Estimates for ideal, clean interfaces

{"compound": "film of HfMo2(100) on V2B3(010)", "method": "estimated r2SCAN+rVV10", "work of separation [J/m²]": 4.78}
{"compound": "Fm-3m Ag(111) on I-42d CuGaS2(110)", "method": "estimated r2SCAN+rVV10", "remark": "this method failed a lab check: work of separation", "work of separation [J/m²]": 0.98}
{"compound": "R-3m MgCN2(01-12) on Fm-3m LiF(100)", "method": "estimated r2SCAN+rVV10", "work of separation [J/m²]": 0.46}
{"compound": "film of CaS(100) on Li3NbO4(110)", "method": "estimated r2SCAN+rVV10", "work of separation [J/m²]": 0.82}